# Values estimated by a neural network for real and hypothetical materials (not first-principles results)

Within ML-r2SCAN with HSE06 band edges, the F(S) defect in TiAgKS3 (Pnma, #62) (remark: further charges may be stable) is found to have a (0/+) defect level above the top of the valence band of 1.1 eV.
Within ML-r2SCAN with HSE06 band edges, the Si(Al) defect in Cd3Al6Sc2BaO16 (P-1, #2) (remark: further charges may be stable) is found to have a (0/+) defect level above the top of the valence band of 4.6 eV.
Within ML-r2SCAN+rVV10 with HSE06 band edges, C on P's site in BaMg2P2 (P-3m1) (remark: further charges may be stable) is found to have a (0/+) defect level above the top of the valence band of 0.2 eV.
Within ML-hybrid DFT (HSE06), the v(In) defect in TaZrInN4 (Pnma, #62) (remark: further charges may be stable) is found to have a (0/+) defect level above the top of the valence band of 0.8 eV.
Within ML-r2SCAN with HSE06 band edges, the Sb(Ge) defect in Be2Ge2As3P (C2, #5) (remark: further charges may be stable) is found to have a (0/+) defect level above the top of the valence band of 1.2 eV.
Within ML-DD-RSH-CAM, P on Y's site in YBi(PO4)2 (I-4m2) (remark: further charges may be stable) is found to have a (0/+) defect level above the top of the valence band of 2.3 eV.
Within ML-r2SCAN+rVV10 with HSE06 band edges, the Ba(O) defect in C10H12CuN4O4 (C2/c, #15) (remark: further charges may be stable) is found to have a (0/+) defect level above the top of the valence band of 2.1 eV.
Si vacancy in MgSiAs2 (P-1) was studied in ML-hybrid DFT (HSE06) (remark: further charges may be stable), where its (0/+) defect level above the top of the valence band equals 0.4 eV.
The F(O) defect in HfO2 (Pnma, #62) was studied in ML-r2SCAN with HSE06 band edges (remark: further charges may be stable), where its (0/+) defect level above the top of the valence band equals 4.9 eV.
Within ML-r2SCAN with HSE06 band edges, the Sn(Cd) defect in CdGeN2 (I-42d, #122) (remark: further charges may be stable) is found to have a (0/+) defect level above the top of the valence band of 2.0 eV.
Within ML-hybrid DFT (HSE06), the Sb(Ge) defect in Cd2GeSiAs4 (I-4, #82) (remark: further charges may be stable) is found to have a (0/+) defect level above the top of the valence band of 1.0 eV.
Within ML-DFT (r2SCAN), P on Si's site in Si (Fd-3m) (remark: further charges may be stable) is found to have a (0/+) defect level above the top of the valence band of 1.1 eV.
Within ML-r2SCAN with HSE06 band edges, the Al(C) defect in SiC (P63mc, #186) (remark: further charges may be stable) is found to have a (0/+) defect level above the top of the valence band of 1.3 eV.
Within ML-hybrid DFT (HSE06), the C(N) defect in Sr3N2 (C2/m, #12) (remark: further charges may be stable) is found to have a (0/+) defect level above the top of the valence band of 0.7 eV.
Within ML-DD-RSH-CAM, Te on P's site in BeZn2P2 (I41/amd) (remark: further charges may be stable) is found to have a (0/+) defect level above the top of the valence band of 1.5 eV.
The Te(Sr) defect in SnSrTe2 (C2/m, #12) was studied in ML-hybrid DFT (HSE06) (remark: further charges may be stable), where its (0/+) defect level above the top of the valence band equals 0.2 eV.
The K(i) defect in LaK3TeS2 (P-4m2, #115) was studied in ML-r2SCAN+rVV10 with HSE06 band edges (remark: further charges may be stable), where its (0/+) defect level above the top of the valence band equals 2.6 eV.
Within ML-r2SCAN with HSE06 band edges, the Co(Zn) defect in ZnGeN2 (Pna21, #33) (remark: further charges may be stable) is found to have a (0/+) defect level above the top of the valence band of 1.0 eV.
The In(Mn) defect in MnLi2SiTe2S2 (Fmm2, #42) was studied in ML-DD-RSH-CAM (remark: further charges may be stable), where its (0/+) defect level above the top of the valence band equals 1.8 eV.
The Pm(Hg) defect in HgAg2GeS4 (Pc, #7) was studied in ML-r2SCAN with HSE06 band edges (remark: further charges may be stable; 4f levels left out), where its (0/+) defect level above the top of the valence band equals 1.5 eV.
In-site vanadium in In2GeSe (I-42d, #122) was studied in ML-r2SCAN+rVV10 with HSE06 band edges (remark: further charges may be stable), where its (0/+) defect level above the top of the valence band equals 0.1 eV.
Cr on Hf's site in Zr3Hf7O20 (Cmmm) was studied in ML-r2SCAN with HSE06 band edges (remark: further charges may be stable), where its (0/+) defect level above the top of the valence band equals 1.3 eV.
Within ML-r2SCAN with HSE06 band edges, the F(Te) defect in BaGeTeO6 (P312, #149) (remark: further charges may be stable) is found to have a (0/+) defect level above the top of the valence band of 1.8 eV.
Within ML-hybrid DFT (HSE06), the Sb(Ge) defect in Ba2GeO4 (P21/c, #14) (remark: further charges may be stable) is found to have a (0/+) defect level above the top of the valence band of 3.6 eV.